These calculated values have been blurred a little, so none is exact.

As for Hf diffusing interstitially in C (No. 227, diamond-cubic, q=+1, unpaired electrons: 1) (remark: In r2SCAN a form with the displaced host atom further from the guest, or the host further rearranged, lies up to 1.2 eV below the lowest compact form), the Em (3D) with approximate DFT-HSE06 comes out at 2.81 eV.
Here the (0 0 1) in-plane migration barrier for the O–vacancy pair moving on the N sublattice in BN (No. 194, hexagonal, q=+2) (remark: The guest and the vacancy have formal charges of one sign, so they may repel, and be kept together only by the definition; At the highest saddle the closed shell isn't the lowest electronic state) is given by approximate DFT-r2SCAN as 6.2 eV.
Approximate DFT-r2SCAN puts the migration energy barrier along the [1 0 -1] direction for Ta diffusing interstitially in HfZrO4 (No. 7, ordered ferroelectric, q=+5) (remark: The r2SCAN search in the smaller supercell gave a path whose top lies 0.3 eV above this path's highest saddle in that same cell; r2SCAN's barrier changed by -0.65 eV from the smaller supercell to the larger, so it may not be converged in the cell's size) at 3.06 eV.
Within approximate DFT-HSE06, the Em (3D) for N diffusing interstitially in Y3Al5O12 (No. 230, garnet, q=+3) comes to 1.2 eV.
This section concerns Zr diffusing interstitially in SiC (No. 216, 3C, q=+2) (remark: If the spin changes on the way, to 2 unpaired electrons, the barrier in r2SCAN could be as low as 1.84 eV), whose Em (3D) in approximate DFT-HSE06 is 1.97 eV.
With approximate DFT-HSE06, the Em (3D) for Ni migration by the interstitial mechanism in CaF2 (Fm-3m, fluorite-type, charge +2, unpaired electrons: 2) is about 2.3 eV.
For the Cl–vacancy pair moving on the O sublattice in BeO (No. 186, wurtzite, q=+1) (remark: At the highest saddle the closed shell isn't the lowest electronic state), we find the approximate DFT-HSE06 (0 0 1) in-plane migration barrier to be 5.26 eV.
The predicted Em (3D) for Sb diffusing interstitially in SrTiO3 (No. 140, tetragonal, q=+3) (remark: At the highest saddle the closed shell isn't the lowest electronic state), using approximate DFT-r2SCAN, is about 2.7 eV.
Result for Sb diffusing interstitially in La2O3 (No. 164, hexagonal, q=+5), approximate DFT-HSE06 level, (0 0 1) in-plane migration barrier: about 1.90 eV.
For the Ni–vacancy pair moving on the Ru sublattice in Ru (No. 194, hcp), the Em (3D) expected from approximate DFT-r2SCAN is about 1.8 eV.
In this work, the Em (3D) for H migration by the interstitial mechanism in ZrO2 (P42/nmc, tetragonal, charge +1) at the approximate DFT-HSE06 level is 0.2 eV.
In approximate DFT-HSE06, the (0 0 1) in-plane migration barrier associated with Ag diffusing interstitially in AlN (No. 186, wurtzite, q=+1) is about 0.7 eV.
The approximate DFT-HSE06 Em (3D) for Mo migration by the interstitial mechanism in Ge (Fd-3m, diamond-cubic, charge 0) (remark: At the highest saddle the closed shell isn't the lowest electronic state; If the spin changes on the way, to 2 unpaired electrons, the barrier in r2SCAN in the smaller cell could be as low as 0.80 eV; If the spin changes on the way, to 4 unpaired electrons, the barrier in r2SCAN could be as low as 0.80 eV; If the spin changes on the way, to 4 unpaired electrons, the barrier in HSE06 could be as low as 0.87 eV) is 1.25 eV.
The approximate DFT-r2SCAN data give the (0 0 1) in-plane migration barrier for C migration by the interstitial mechanism in La2O3 (P-3m1, hexagonal, charge -2) as 1.37 eV.
With the approximate DFT-r2SCAN functional, the Em (3D) for the Sb–vacancy pair moving on the Si sublattice in Si (No. 227, diamond-cubic, q=+1) works out to about 0.71 eV.
